Learned estimates of DFT results for possibly hypothetical materials.

When MnMgSiO$_{5}$(110) surface in Pnnm is calculated with ML-r²SCAN, the ionisation energy is 7.2 eV. When the (110) surface of AgMgInTe3 in I-42d is calculated with ML-r2SCAN+rVV10, the ionisation energy is 5.6 eV. When the (11-24) surface of MgSe in P63/mmc is calculated with ML-r2SCAN+rVV10, the ionisation energy is 5.5 eV. When the (001) surface of Ag2HgSnS4 in I-42m is calculated with ML-r²SCAN, the ionisation energy is 5.5 eV. We ran ML-r2SCAN+rVV10 on the (001) surface of SrZrO3 in I4/mcm and found that its ionisation energy is 4.9 eV. When C$_{10}$H$_{12}$N$_{4}$O$_{4}$(10$\bar{1}$) surface in P2$_{1}$ is calculated with ML-r²SCAN, the ionisation energy is 5.7 eV. When Sr$_{4}$Cd$_{2}$P$_{2}$Se$_{3}$(0001) surface in P$\bar{3}$m1 is calculated with ML-r2SCAN+rVV10, the ionisation energy is 4.7 eV. We ran ML-r²SCAN on the (101) surface of Mg4GeN4 in P42/nmc and found that its ionisation energy is 4.0 eV. When VTi$_{4}$SbO$_{12}$(100) surface in Immm is calculated with ML-r²SCAN, the ionisation energy is 5.9 eV. When CsAlTe$_{3}$(10$\bar{1}$) surface in P2$_{1}$/c is calculated with ML-r²SCAN, the ionisation energy is 4.4 eV. We ran ML-r²SCAN on the (001) surface of PbSiC2 in Pna21 and found that its ionisation energy is 4.6 eV. When NiBa$_{2}$O$_{4}$(110) surface in P4$_{1}$22 is calculated with ML-r2SCAN+U, the ionisation energy is 3.6 eV. When Cd$_{2}$Ga$_{2}$Te$_{5}$(001) surface in C2 is calculated with ML-r2SCAN+rVV10, the ionisation energy is 5.4 eV. When the (001) surface of CuAs2 in P21/c is calculated with ML-r²SCAN, the ionisation energy is 4.7 eV. We ran ML-r2SCAN+rVV10 on the (130) surface of Ba4HgS5 in I4/m and found that its ionisation energy is 4.4 eV. When the (010) surface of Sn2SiS4 in Cm is calculated with ML-r2SCAN+rVV10, the ionisation energy is 5.5 eV. We ran ML-r²SCAN on the (3-2-12) surface of ScGeSe3 in R-3 and found that its ionisation energy is 6.0 eV. When SrCaGe$_{2}$O$_{6}$(10$\bar{1}$) surface in C2/c is calculated with ML-r²SCAN, the ionisation energy is 6.8 eV. We ran ML-r²SCAN on the (10-2) surface of LaTeS in P21/c and found that its ionisation energy is 4.6 eV. When NaAlSe$_{2}$(001) surface in I4/mcm is calculated with ML-r2SCAN+rVV10, the ionisation energy is 4.9 eV. When Na$_{14}$Ta$_{7}$FeAg$_{8}$Se$_{30}$(110) surface in P$\bar{4}$2m is calculated with ML-r²SCAN, the ionisation energy is 4.5 eV. We ran ML-r2SCAN+U on ditellurium pentoxide(001) surface in P2$_{1}$ and found that its ionisation energy is 7.5 eV. We ran ML-r2SCAN+rVV10 on BeGa$_{2}$S$_{4}$(110) surface in I$\bar{4}$ and found that its ionisation energy is 6.5 eV. We ran ML-r2SCAN+rVV10 on Bi$_{2}$STe$_{2}$(001) surface in P4/nmm and found that its ionisation energy is 5.3 eV. When SiBI$_{7}$(10$\bar{1}$4) surface in R3 is calculated with ML-r²SCAN, the ionisation energy is 6.4 eV. When the (010) surface of Al3GaN4 in Cm is calculated with ML-r²SCAN, the ionisation energy is 5.8 eV. When SnVO$_{3}$F(010) surface in P2$_{1}$/c is calculated with ML-r²SCAN, the ionisation energy is 5.5 eV. When Ba$_{4}$AlTaO$_{8}$(10$\bar{2}$) surface in P2$_{1}$/c is calculated with ML-r²SCAN, the ionisation energy is 3.6 eV. We ran ML-r²SCAN on ZnPt$_{4}$Se$_{5}$(112) surface in I$\bar{4}$m2 and found that its ionisation energy is 5.5 eV. We ran ML-r2SCAN+rVV10 on MgSn$_{18}$S$_{41}$(01$\bar{1}$) surface in P1 and found that its ionisation energy is 6.0 eV. We ran ML-r2SCAN+U+rVV10 on the (110) surface of ZrGeMoO6 in P42nm and found that its ionisation energy is 5.7 eV. We ran ML-r²SCAN on the (100) surface of PbY2S4 in Pnma and found that its ionisation energy is 5.6 eV.